Estimated by a model fitted to DFT

According to ML-estimated r²SCAN+rVV10, the C40 NbGe₂(0001)/tetragonal LaOCl(001) interface (remark: this method failed a lab check: work of separation) has a work of separation of 0.75 J m-2.
According to ML-estimated r²SCAN+rVV10, the zinc-blende BeTe(111)A/monoclinic Te₂O₅(100) interface has a work of separation of 1.57 J m-2.
At the ML-estimated r²SCAN+rVV10 level, F-43m SiGe(110) on Pbcn BiVO4(010) shows a work of separation of 1.27 J m-2.
According to ML-estimated r²SCAN+rVV10, the hexagonal ScB₂(112̄0)/orthorhombic AlGaN₂(100) [wurtzite (11-20)] interface (remark: this method failed a lab check: work of separation) has a work of separation of 3.03 J m-2.
At the ML-estimated r²SCAN+rVV10 level, the cubic LaNi₂(110)/tetragonal TiH₂(112) interface shows a work of separation of 2.2 J m-2.
According to ML-estimated r²SCAN+rVV10, the trirutile MgSb₂O₆(001)/rhombohedral BaGeF₆(011̄2) interface has a work of separation of 1.06 J m-2.
According to ML-estimated r²SCAN+rVV10, I-43d Cu15Si4(100) on Fm-3m LaTe(100) has a work of separation of 1.72 J m-2.
According to ML-estimated r²SCAN+rVV10, P63/mmc Zr(10-11) on Fm-3m Ag(110) has a work of separation of 2.87 J m-2.
According to ML-estimated r²SCAN+rVV10, the cubic CoGa(111)/rutile RuO₂(101) interface has a work of separation of 2.82 J m-2.
According to ML-estimated r²SCAN+rVV10, the hexagonal Ti₂InN(0001)/rhombohedral ZnSnF₆(011̄2) interface (remark: this method failed a lab check: work of separation) has a work of separation of 4.18 J m-2.
According to ML-estimated r²SCAN+rVV10, P63/mmc Ti2AlN(0001) on C2/m Zn2V2O7(111) (remark: this method failed a lab check: work of separation) has a work of separation of 5.07 J m-2.
At the ML-estimated r²SCAN+rVV10 level, the hexagonal MoSe₂(0001)/trigonal BaMg₂Bi₂(101̄1) interface shows a work of separation of 0.35 J m-2.
At the ML-estimated r²SCAN+rVV10 level, Pm-3m PaIr3(100) on Fm-3m KH(110) (remark: this method failed a lab check: work of separation) shows a work of separation of 1.71 J m-2.
At the ML-estimated r²SCAN+rVV10 level, P6/mmm NbB2(10-11) on I4/mmm Bi2O2Te(103) (remark: this method failed a lab check: work of separation) shows a work of separation of 1.68 J m-2.
According to ML-estimated r²SCAN+rVV10, the tetragonal InGaSb₂(112) [zincblende (110)]/tetragonal CdZnTe₂(112) [zincblende (110)] interface has a work of separation of 0.99 J m-2.
At the ML-estimated r²SCAN+rVV10 level, a CoAl(110)/zabuyelite-type Li₂CO₃(001) stack (remark: this method failed a lab check: a work of adhesion's change between two substrates) shows a work of separation of 0.37 J m-2.
According to ML-estimated r²SCAN+rVV10, a Mo(110)/rock salt-type BaO(110) stack (remark: this method failed a lab check: a work of adhesion's change between two substrates) has a work of separation of 1.53 J m-2.
According to ML-estimated r²SCAN+rVV10, the fcc Cu(100)/antifluorite K₂Te(111) interface (remark: this method failed a lab check: work of separation) has a work of separation of 0.59 J m-2.
At the ML-estimated r²SCAN+rVV10 level, I-42d CuGaSe2(101) on P42/mnm MnO2(110) shows a work of separation of 1.17 J m-2.
According to ML-estimated r²SCAN+rVV10, the tetragonal CuAl₂(101)/tetragonal CsAgO(110) interface (remark: this method failed a lab check: work of separation) has a work of separation of 1.32 J m-2.
According to ML-estimated r²SCAN+rVV10, the orthorhombic Ir₂Si(100)/pyrochlore Bi₂Ir₂O₇(110) interface has a work of separation of 2.66 J m-2.
According to ML-estimated r²SCAN+rVV10, the tetragonal BaTiO₃(100)/cubic Si(110) interface has a work of separation of 1.74 J m-2.
According to ML-estimated r²SCAN+rVV10, the hexagonal Na₃As(0001)/cubic BaF₂(111) interface has a work of separation of 0.43 J m-2.
At the ML-estimated r²SCAN+rVV10 level, the hexagonal Ti₂GaC(101̄0)/cubic AlP(110) interface (remark: this method failed a lab check: work of separation) shows a work of separation of 1.13 J m-2.
At the ML-estimated r²SCAN+rVV10 level, the β-Mo₂N(101)/cubic SrSe(100) interface (remark: this method failed a lab check: work of separation) shows a work of separation of 1.61 J m-2.
At the ML-estimated r²SCAN+rVV10 level, the cubic RuAl(110)/trigonal SrMg₂N₂(101̄1) interface (remark: this method failed a lab check: work of separation) shows a work of separation of 1.36 J m-2.
According to ML-estimated r²SCAN+rVV10, P-42m AgIn5Se8(001) on C2/m Ga2O3(100) has a work of separation of 0.33 J m-2.
At the ML-estimated r²SCAN+rVV10 level, the orthorhombic TiGe₂(010)/orthorhombic HfSi₂(010) interface shows a work of separation of 2.87 J m-2.
According to ML-estimated r²SCAN+rVV10, Pmmn Cu3Ge(001) on I41/a CaWO4(001) (remark: this method failed a lab check: work of separation) has a work of separation of 0.53 J m-2.
At the ML-estimated r²SCAN+rVV10 level, P4/mmm CuAu(001) on I4/mcm Ni2B(101) shows a work of separation of 4.02 J m-2.
According to ML-estimated r²SCAN+rVV10, the hexagonal Hf(101̄0)/trigonal BeF₂(101̄0) interface (remark: this method failed a lab check: work of separation) has a work of separation of 1.45 J m-2.
According to ML-estimated r²SCAN+rVV10, the Td-WTe₂(001)/orthorhombic PdSi(111) interface has a work of separation of 0.99 J m-2.